Neural-network predictions for real and hypothetical materials:

Calculations on the Cr2AlC(0001)/BaMoO4(001) interface with ML-r2SCAN+rVV10 with HSE06 band edges (remark: this method failed a lab check) yield an electron Schottky barrier of 0.9 eV.